Na$_{10}$Al$_{2}$Cd$_{4}$Te$_{13}$Hg -> ML-estimated effective mass: 0.337 m₀